Estimated by a model fitted to DFT

- Nb₃Sn(110) on a hexagonal Co(10-11) substrate: ML-r2SCAN+rVV10 W_sep 4.22 J/m²